Machine-learning estimates, not calculations

Q: What does ML-estimated r2SCAN+rVV10 give for W(110) on top of IrO2(101) (rutile structure) (remark: this method has passed no lab check, and failed one on pairs that react)?
A: The interfacial cleavage energy is 5.03 J/m^2.

Q: What does ML-estimated r2SCAN+rVV10 give for cubic TaN(100)/Na3OCl(110) (remark: this method failed a lab check: work of separation)?
A: The work of separation (WoS) is 0.4 J/m^2.

Q: What does ML-estimated r2SCAN+rVV10 give for Ta(110) on top of Ti-ended Ti5Si3(10−11) (Mn5Si3 structure) (remark: this method has passed no lab check, and failed one on pairs that react)?
A: The interfacial cleavage energy is 4.12 J/m^2.

Task: estimate the ML-estimated r2SCAN+rVV10 result for SrHCl(001)/AgLaOS(102).
Answer: work of separation (WoS) 0.67 J/m^2

Task: estimate the ML-estimated r2SCAN+rVV10 result for hexagonal MoS2(0001)/Li2S(110).
Answer: work of separation (WoS) 0.27 J/m^2

Task: estimate the ML-estimated r2SCAN+rVV10 result for Li(110) on top of Sr2TiO4(001) (K2NiF4 structure) (remark: this method failed a lab check: a work of adhesion's change between two substrates).
Answer: interfacial cleavage energy 1.04 J/m^2

Q: What does ML-estimated r2SCAN+rVV10 give for PtSn2(110)/ZrN(100)?
A: The work of separation (WoS) is 1.59 J/m^2.

Q: What does ML-estimated r2SCAN+rVV10 give for TiB(001)/AuSn(10-11)?
A: The work of separation (WoS) is 3.08 J/m^2.

Q: What does ML-estimated r2SCAN+rVV10 give for Al(001) on top of MoSi2(110) (molybdenum disilicide structure) (remark: this method has passed no lab check, and failed one on pairs that react)?
A: The interfacial cleavage energy is 2.57 J/m^2.

Q: What does ML-estimated r2SCAN+rVV10 give for bcc W(110)/HfB12(110)?
A: The work of separation (WoS) is 5.65 J/m^2.

Task: estimate the ML-estimated r2SCAN+rVV10 result for Re(0001) on top of Si-ended W5Si3(110) (W5Si3 structure) (remark: this method has passed no lab check, and failed one on pairs that react).
Answer: interfacial cleavage energy 4.28 J/m^2

Q: What does ML-estimated r2SCAN+rVV10 give for IrO2(100)/BaSe(100) (remark: this method failed a lab check: work of separation)?
A: The work of separation (WoS) is 1.26 J/m^2.